# A fitted model's guesses for possibly hypothetical materials

With ML-r²SCAN, we obtain for BeGaAl<sub>3</sub>As<sub>4</sub>S (R3m, no. 160) (temperature: 300) a directionally averaged lattice thermal conductivity κ<sub>l</sub> at room temperature for a monoisotopic composition (Peierls–Boltzmann equation, r2SCAN) of 30.3 W m⁻¹ K⁻¹.

With ML-r²SCAN, we obtain for a-As<sub>55</sub>Se<sub>23</sub>Si<sub>22</sub> (remark: a learned potential made the glass) a total dielectric constant (electronic + ionic) of 10.1.

With ML-r2SCAN+rVV10, we obtain for a Ni(001)/BaO-terminated BaZrO<sub>3</sub>(001) stack (remark: this method failed a lab check) a work of separation W<sub>sep</sub> of 1.17 J/m².

Calculations on the (110) surface of MnAu<sub>5</sub>Al<sub>2</sub> intermetallic (Pbam, no. 55) with ML-r²SCAN yield a work function of 4.69 eV.

With ML-r²SCAN, we obtain for beryllium in aluminum at 850 K a free energy change per solute atom on segregation from the bulk to grain boundaries of -0.37 eV.

Calculations on the (0001) surface of Li2InAl (R-3m) with ML-r²SCAN yield a surface energy γ of 0.53 J/m².

Calculations on KCo<sub>3</sub>Au<sub>3</sub>F<sub>19</sub> (potassium cobalt gold fluoride) (P-1, no. 2) with ML-r²SCAN yield a modulus of elasticity in shear of 14.4 GPa.

Calculations on the TaAs(103)/SnO<sub>2</sub>(100) interface with ML-r2SCAN+rVV10 (remark: this method failed a lab check) yield a work of separation W<sub>sep</sub> of 1.23 J/m².

Calculations on Se substituting for Cl (Se_{Cl}) in monoclinic Cl6IrNa3 (#14) with ML-DD-RSH-CAM (remark: further charges may be stable) yield a (+/0) defect level above the top of the valence band of 2.15 eV.

Calculations on K<sub>9</sub>Na<sub>3</sub>TlIn<sub>3</sub>F<sub>24</sub> (R3, no. 146) with ML-r²SCAN yield a directionally averaged lattice thermal conductivity κ<sub>l</sub> at room temperature for a monoisotopic composition (Peierls–Boltzmann equation, r2SCAN) of 0.73 W m⁻¹ K⁻¹.

Calculations on a-Ti<sub>0.48</sub>Zr<sub>0.26</sub>Hf<sub>0.26</sub>O<sub>2</sub> with ML-r2SCAN with HSE06's shift (remark: a learned potential made the glass; this method failed a lab check) yield a predicted Tauc band gap of 4.23 eV.

With ML-r²SCAN, we obtain for ZnInAsSe (I212121) a r2SCAN high-frequency relative permittivity of 9.2.